Estimates, from a fitted model

ML-estimated a-axis lattice constant [nm]
trigonal As2 K2 O8 Rb1 Sc1 (P3̄m1, no. 164) 0.546
hexagonal Mn1 S4 Tl6 (P6₃mc, no. 186) 0.92
Cr0.92V0.08O2 (P42/mnm) 0.449
hexagonal O1 Ti2 (P6₃/mmc, no. 194) 0.333
cubic Pt₃NiSi₀.₃Ge₀.₇ (P2₁3, no. 198) 0.63
cubic Fe3 N1 W1 (Pm3̄m, no. 221) 0.391
trigonal Co2 O1 (P3̄m1, no. 164) 0.323
tetragonal Mn₂.₁₅Pt₀.₃Ir₄.₇B₂ (P4/mbm, no. 127) 0.89
PdCrF6 (R-3) 0.499
trigonal Ga1 Ge1 H1 Sr1 (P3m1, no. 156) 0.423
tetragonal Ba1 C1 Cl2 O1 (P4₂/m, no. 84) 0.87
NbSi0.06Sn0.94S (P4/nmm) 0.402
tetragonal As1 Ba2 F13 H4 (P4₁22, no. 91) 0.76
tetragonal C2 Rh5 Sc2 Se1 (P4/mbm, no. 127) 0.75
hexagonal Ba5 Br1 O12 Si3 (P6₃/m, no. 176) 1.01
Cu0.05V0.02Ti0.98S2 (Fd-3m) 0.75
hexagonal Al1 Ni1 Pt1 (P6₃/mmc, no. 194) 0.422
Cs4ZnP2 (R-3m) 0.601
Ca2SrN2 (P-3m1) 0.403
tetragonal Eu₀.₉Ca₀.₁Fe₂As₂ (I4/mmm, no. 139) 0.395
tetragonal P2 Pd2 Sc1 (I4/mmm, no. 139) 0.389
RbZnInF6 (Fd-3m) 1.03
tetragonal Ba1 Ga2 H4 O8 Si1 (I4₁/a, no. 88) 0.76
rhombohedral Ge1 Sb1 (R3̄m, no. 166) 0.417